Estimates for ideal, clean interfaces

At the estimated r2SCAN+rVV10 level, a Nb2Se3(10-1)/CoGa(110) stack shows an ideal work of separation (W_sep) of 1.03 J/m2.

At the estimated r2SCAN+rVV10 level, Pm-3m Sr3BiN(110) on I-42m NiSi3P4(102) shows an ideal work of separation (W_sep) of 1.18 J/m2.

At the estimated r2SCAN+rVV10 level, a Pt2Si(101)/VIr3(111) stack shows an ideal work of separation (W_sep) of 3.41 J/m2.

At the estimated r2SCAN+rVV10 level, a ScSe(100)/Ag3Sn(001) stack shows an ideal work of separation (W_sep) of 1.04 J/m2.

According to estimated r2SCAN+rVV10, R-3c Ni3C(10-14) on Fm-3m Ag(100) has an ideal work of separation (W_sep) of 2.68 J/m2.

At the estimated r2SCAN+rVV10 level, a Pd4S(001)/Rh2O3(100) stack (remark: this method failed a lab check: work of separation) shows an ideal work of separation (W_sep) of 2.54 J/m2.

At the estimated r2SCAN+rVV10 level, Ag(001) on MoO2(010) (tugarinovite structure) (remark: this method has passed no lab check, and failed one on pairs that react) shows a separation work of 0.84 J/m2.

At the estimated r2SCAN+rVV10 level, a HgIn(11-20)/Ca2AsI(10-14) stack (remark: this method failed a lab check: work of separation) shows an ideal work of separation (W_sep) of 0.72 J/m2.